At the ML-DFT (r2SCAN) level, the (010) surface of ZrSn in Cmcm shows an electron work function of 3.83 eV. At the ML-DFT (r2SCAN) level, MgMo2As2 (211) in P4/mbm shows an electron work function of 4.25 eV.